ML estimates for possibly hypothetical materials.

[ML-r2SCAN+rVV10] monolayer GaS/Pb(110): unrelaxed work of separation = 0.28 J/m²
[ML-r2SCAN+rVV10] monolayer WSe2 on ZrSiS: unrelaxed work of separation = 0.31 J/m²
[ML-r2SCAN+rVV10] monolayer h-BN/Mo(111): unrelaxed work of separation = 0.52 J/m²
[ML-r2SCAN+rVV10] monolayer α-In2Se3 (tetrahedral In down)/Sc(10-10): unrelaxed work of separation = 6.47 J/m²
[ML-r2SCAN+rVV10] monolayer SnS2 on Pt(100): unrelaxed work of separation = 2.75 J/m²
[ML-r2SCAN+rVV10] monolayer MoSSe (Se side down) on HfTe2: unrelaxed work of separation = 0.26 J/m²
[ML-r2SCAN+rVV10] monolayer MoS2/Pt3Sn(111): unrelaxed work of separation = 0.94 J/m²
[ML-r2SCAN+rVV10] monolayer MoSe2/Ag(111): unrelaxed work of separation = 0.71 J/m²
[ML-r2SCAN+rVV10] monolayer h-BN/Ca2N: unrelaxed work of separation = 0.42 J/m²
[ML-r2SCAN+rVV10] monolayer WSSe (Se side down)/Os(0001): unrelaxed work of separation = 1.15 J/m²
[ML-r2SCAN+rVV10] monolayer SnO on Cu(100): unrelaxed work of separation = 1.24 J/m²
[ML-r2SCAN+rVV10] monolayer PbI2/Ca2N: unrelaxed work of separation = 2.64 J/m²
[ML-r2SCAN+rVV10] monolayer phosphorene/Ca2N: unrelaxed work of separation = 1.83 J/m²
[ML-r2SCAN+rVV10] monolayer WSi2N4/TiS2: unrelaxed work of separation = 0.30 J/m²
[ML-r2SCAN+rVV10] monolayer GaS/Cu(111): unrelaxed work of separation = 0.61 J/m²
[ML-r2SCAN+rVV10] monolayer GaS on ZrN(100): unrelaxed work of separation = 1.45 J/m²
[ML-r2SCAN+rVV10] monolayer MoSSe (S side down) on ZrSiTe: unrelaxed work of separation = 0.29 J/m²
[ML-r2SCAN+rVV10] monolayer ZrSe3/In(101): unrelaxed work of separation = 0.85 J/m²
[ML-r2SCAN+rVV10] monolayer ZrSe3/Ag(110): unrelaxed work of separation = 1.18 J/m²
[ML-r2SCAN+rVV10] monolayer GaS on Nb(110): unrelaxed work of separation = 4.65 J/m²
[ML-r2SCAN+rVV10] monolayer HfS2/Sb(0001): unrelaxed work of separation = 0.25 J/m²
[ML-r2SCAN+rVV10] monolayer HfS2/Ti3C2Cl2: unrelaxed work of separation = 0.24 J/m²
[ML-r2SCAN+rVV10] monolayer MoSe2/ZrSiTe: unrelaxed work of separation = 0.29 J/m²
[ML-r2SCAN+rVV10] monolayer PtS2/Os(0001): unrelaxed work of separation = 1.91 J/m²
[ML-r2SCAN+rVV10] monolayer WSe2 on Td-MoTe2: unrelaxed work of separation = 0.27 J/m²
[ML-r2SCAN+rVV10] monolayer BiOCl/Ta2Se: unrelaxed work of separation = 0.26 J/m²
[ML-r2SCAN+rVV10] monolayer arsenene on VTe2: unrelaxed work of separation = 0.26 J/m²
[ML-r2SCAN+rVV10] monolayer arsenene/V(110): unrelaxed work of separation = 2.90 J/m²
[ML-r2SCAN+rVV10] monolayer α-In2Se3 (tetrahedral In down)/Os(0001): unrelaxed work of separation = 2.60 J/m²
[ML-r2SCAN+rVV10] monolayer antimonene/Os(0001): unrelaxed work of separation = 1.84 J/m²
[ML-r2SCAN+rVV10] monolayer PtS2/Rh(100): unrelaxed work of separation = 2.17 J/m²
[ML-r2SCAN+rVV10] monolayer SnSe2/graphite: unrelaxed work of separation = 0.29 J/m²